All results below come from a machine-learned surrogate that estimates what the named method would give; none is a calculation or measurement. Some random noise has been added.

Modelling an interstitial Cr atom trapped by a vacant site bordered by one In in substitutional positions in Si with estimated HSE06, one finds that the attachment energy (one extra neutral interstitial joining a neutral cluster, positive if bound) is about 1.9 eV.
In estimated r2SCAN, the relaxed work of separation (impurity left on the energetically preferred surface) associated with W(110)/ZrO2(110) (polar orthorhombic hafnia structure) with 8.1 atoms/nm² of N between film and substrate (remark: not checked against measurements) is about 0.92 J/m2.
For the relaxed adhesion energy (work per area to split the interface, minimized over which surface keeps the impurity) of Ir(111) bonded to ZnAl2O4(001) (spinel structure) with S impurities at 1.2e15 cm⁻² in between (remark: this method failed a lab check: a work of adhesion's change between two substrates), estimated r2SCAN+rVV10 yields 0.5 J/m2.
Method: estimated r2SCAN+rVV10; property: film-substrate work of separation (including relaxation, with the impurity remaining on the surface where it is more stable); structure: Pd(111) on C-ended WC(0001) (tungsten carbide structure) with Zr impurities at 3.4e14 cm⁻² trapped beneath the film (remark: this method has passed no lab check, and failed one on pairs that react); value: about 3.0 J/m².
With the estimated HSE06 functional, the complex binding energy (sum of the two neutral formation energies minus that of the neutral pair) for substitutional Al and N on the Si sublattice in adjacent positions in the silicon lattice works out to 2.31 eV.
The value we adopt for the estimated HSE06 neutral-interstitial binding energy of a single S2V defect in silicon after capturing a single Al interstitial is 3.8 eV.
For substitutional Bi on the Si site at the interface of Si(001) with an overlayer of amorphous Ta0.9Nb0.1O2.5 (remark: an idealized interface; a learned potential made the glass), the solute segregation energy (energy with the dopant at its preferred interface site less that with it in the semiconductor) expected from estimated r2SCAN is -0.8 eV.
